# Machine-learning estimates for known or invented materials (not simulated directly)

ML-r²SCAN run on PrCoGe (praseodymium cobalt germanide) in No. 129 finished: elastic constant (C66) = 59.2 GPa
ML-r²SCAN run on WMnCo₆ intermetallic in No. 123 finished: elastic constant (C66) = 129.9 GPa
ML-r2SCAN+U run on AgEr(TeO₄)₂ in No. 12 finished: elastic constant (C66) = 25.5 GPa
ML-r²SCAN run on W6FeAu in I4/mmm finished: elastic constant (C66) = 140.9 GPa
ML-r²SCAN run on Y3TiMo4C6N2 in Imm2 finished: elastic constant (C66) = 160.8 GPa
ML-r²SCAN run on KO₂ (potassium dioxide) in No. 61 finished: elastic constant (C66) = 14.9 GPa
ML-r2SCAN+rVV10 run on Cu₂H₂₃Pd₉C₈N₂₃ in No. 2 finished: elastic constant (C66) = 12.6 GPa
ML-r2SCAN+rVV10 run on NbSbF₁₀ in No. 2 finished: elastic constant (C66) = 8.6 GPa
ML-r²SCAN run on Sm2Y2In in P4/mbm finished: elastic constant (C66) = 30.6 GPa
ML-r²SCAN run on LaSc₂O (lanthanum scandium oxide) in No. 63 finished: elastic constant (C66) = 40.3 GPa
ML-r2SCAN+U run on CaMnSi2O7 in C2 finished: elastic constant (C66) = 74.7 GPa
ML-r²SCAN run on NbIrNiLi intermetallic in No. 66 finished: elastic constant (C66) = 85.7 GPa
ML-r2SCAN+rVV10 run on MnRhGe₃ (manganese rhodium germanide) in No. 65 finished: elastic constant (C66) = 54.0 GPa
ML-r²SCAN run on AgMg₃Al intermetallic in No. 11 finished: elastic constant (C66) = 29.6 GPa
ML-r²SCAN run on V₂Ru₂InSb (vanadium ruthenium indium antimonide) in No. 122 finished: elastic constant (C66) = 56.3 GPa
ML-r²SCAN run on SrAg₂Pd₄ intermetallic in No. 139 finished: elastic constant (C66) = 35.9 GPa
ML-r²SCAN run on Ba₇Sn₄P₇IrRh₁₄ in No. 63 finished: elastic constant (C66) = 42.7 GPa
ML-r²SCAN run on Sr₃WB (strontium tungsten boride) in No. 12 finished: elastic constant (C66) = 11.5 GPa
ML-r²SCAN run on Ca₂CuNi₃As₄ (calcium copper nickel arsenide) in No. 115 finished: elastic constant (C66) = 36.7 GPa
ML-r²SCAN run on Mg₅O₂N₅ in No. 12 finished: elastic constant (C66) = 80.4 GPa
ML-r²SCAN run on ordered Ca₀.₇₅Sr₀.₂₅Al in No. 123 finished: elastic constant (C66) = 39.1 GPa
ML-r²SCAN run on BaMgAu intermetallic in No. 129 finished: elastic constant (C66) = 14.0 GPa
ML-r2SCAN+rVV10 run on Cr₂TiIn₃ intermetallic in No. 11 finished: elastic constant (C66) = 52.4 GPa
ML-r²SCAN run on PdCoCu₆ intermetallic in No. 123 finished: elastic constant (C66) = 78.2 GPa
ML-r²SCAN run on EuAg₂Sn₂ intermetallic in No. 12 finished: elastic constant (C66) = 23.0 GPa
ML-r²SCAN run on LiBaBiSi₂S₇ in No. 11 finished: elastic constant (C66) = 15.5 GPa
ML-r2SCAN+U run on LiCrSiO4 in P1 finished: elastic constant (C66) = 87.9 GPa
ML-r2SCAN+U run on Gd₄Mn₄Fe₂P₃O₂₀ in No. 8 finished: elastic constant (C66) = 46.2 GPa
ML-r²SCAN run on Ba5Mg4Zn in P4/mmm finished: elastic constant (C66) = 18.6 GPa
ML-r2SCAN+U run on ZrTiPRuO₈ in No. 2 finished: elastic constant (C66) = 85.4 GPa
ML-r²SCAN run on LiRh(OH)₄ in No. 61 finished: elastic constant (C66) = 37.5 GPa
ML-r²SCAN run on LaMgAgGe₂Au₄ in No. 115 finished: elastic constant (C66) = 22.4 GPa